# Neural-network predictions

We ran ML-r2SCAN+rVV10 with HSE06 band edges on BN(0001) (P63/mmc) covered by Zr2Ni(110) (I4/mcm) (remark: this method failed a lab check) and found that its electron Schottky barrier is 1.70 eV.

We ran ML-r2SCAN+rVV10 on amorphous B50H35C7Si8 at 1.583 g/cm³ (remark: a learned potential made the glass) and found that its Young's modulus E is 76 GPa.

When Tm3Au3Bi4 (I-43d) is calculated with ML-HSE (remark: 4f levels left out), the predicted bandgap is 0.72 eV.

We ran ML-r²SCAN on the (0001) facet of CoRh4Ag3 (P-6) and found that its r²SCAN adsorption energy of Cl is -0.79 eV.